ML-r2SCAN gives ZrNb₂Ru₅B₂ in P4/mmm a mean-field critical temperature of 82 K.